Approximate values from a learned model for known or invented materials (not first-principles results):

## P-4m2 Si3Ge(210) [diamond structure (310)] on R3c LiNbO3(11-20)
ML-r²SCAN+rVV10 with HSE06 band edges results
conduction offset (film less substrate): -0.01 eV

## film of lithium fluoride (100) [Fm-3m] on lead zirconate (100) [Pbam]
ML-r²SCAN+rVV10 with HSE06 band edges results
conduction offset (film less substrate): 3.98 eV

## P2/c Lu2WO6(101) on Pmc21 ScAlN2(110) [wurtzite (10-10)], fit 2
ML-r²SCAN+rVV10 with HSE06 band edges results
conduction offset (film less substrate): -1.60 eV

## film of strontium fluoride (111) [Fm-3m] on potassium triselenide (110) [Cmc2_1]
ML-r²SCAN+rVV10 with HSE06 band edges results
conduction offset (film less substrate): 3.02 eV

## P-43m Cu3TaTe4(100) on Fm-3m Mg2Ge(111)
ML-r²SCAN+rVV10 with HSE06 band edges results
conduction offset (film less substrate): -0.09 eV

## film of InGaP2 (112) [P-4m2] [zincblende (110)] on vanadium tetrasulfide (010) [C2/c]
ML-r²SCAN+rVV10 with HSE06 band edges results
conduction offset (film less substrate): 0.17 eV

## R-3m BaTiF6(01-12) on P213 RuSi(100)
ML-r²SCAN+rVV10 with HSE06 band edges results
conduction offset (film less substrate): 0.19 eV

## film of calcium metaantimonate (10-11) [P-31m] on Ba4As2O (101) [I4/mmm]
ML-r²SCAN+rVV10 with HSE06 band edges results
conduction offset (film less substrate): -0.34 eV